Crystal; Space group; Functional; Result
K4AlP2AuO8; P21/c; ML-r²SCAN; shear modulus 17.5 GPa
Hf5S6; Immm, #71; ML-r2SCAN, quasi-harmonic to first order; r2SCAN-calculated average linear thermal expansivity at T = 300 K 9.6 ppm/°C